Calculated results with some random noise added

{"formula": "ferroelectric orthorhombic HfO2", "case": "Si–C complex (SiHf–CO)", "xc": "approximate HSE06 hybrid DFT", "binding energy (positive if they attract) (C_O(+1) + Si_Hf(0) → C_O–Si_Hf(+1)) [eV]": 2.64}
{"formula": "alpha-Al2O3", "case": "vacancy–Y complex (VO–YAl)", "xc": "approximate HSE06 hybrid DFT", "transition level above valence band (+1/0) [eV]": 4.25}